| Compound | Symmetry | Theory | me* [m₀] |
|---|---|---|---|
| C6H22CuN4O8 | P-1 | ML-r2SCAN+rVV10 | 32 |
| Rb3K3MnCl8 | R-3m | ML-r2SCAN+U+rVV10 | 0.52 |
| Na4MnO6 (sodium manganese oxide) | R-3c | ML-DFT (r2SCAN) | 7.0 |
| In9Cu3Si2P6S10 | Cmcm | ML-DFT (r2SCAN) | 0.186 |
| RbNaBr3 | R-3 | ML-r2SCAN+rVV10 | 4.6 |
| Sr2Mn3V4O14 (strontium manganese vanadium oxide) | P21 | ML-r2SCAN+U | 13.8 |
| K7Li8Mg15AlP16 | P1 | ML-DFT (r2SCAN) | 0.52 |
| NiC4N6 | P42/mnm | ML-DFT (r2SCAN) | 2.9 |
| Li3Ni2TiO6 | C2 | ML-r2SCAN+U | 3.9 |
| PbHf15O32 (lead hafnium oxide) | P1 | ML-DFT (r2SCAN) | 2.52 |
| K4Sr2Ge2Pd2Se13 | P2/m | ML-r2SCAN+rVV10 | 1.02 |
| K2HfW3O12 | R-3m | ML-DFT (r2SCAN) | 1.42 |
| C10H12ClN3O | P-1 | ML-r2SCAN+rVV10 | 6.1 |
| CaAl2P2 (calcium aluminum phosphide) | P63/mmc | ML-r2SCAN, without spin-orbit coupling, over all directions | 0.40 |
| Ca4AsNSe | I4mm | ML-DFT (r2SCAN) | 0.38 |
| Gd2OS2 | P21/c | ML-DFT (r2SCAN) | 4.7 |